Machine-learning estimates, not calculations

Task: estimate the ML-estimated r²SCAN+rVV10 result for P4/nmm InBi(102) on P6/mmm MgB2(10-10).
Answer: work of separation 1.25 J/m²

Q: What does ML-estimated r²SCAN+rVV10 give for P42/mnm RuO2(110) on C2/m TaAs2(20-1)?
A: The work of separation is 1.66 J/m².

Q: What does ML-estimated r²SCAN+rVV10 give for Zr3Te(100) (I-4) on an InP(100) (F-43m) substrate (remark: this method failed a lab check: work of separation)?
A: The work of separation is 3.15 J/m².

Task: estimate the ML-estimated r²SCAN+rVV10 result for WN(10-10) (P-6m2) on a HfTe2(0001) (P-3m1) substrate.
Answer: work of separation 0.49 J/m²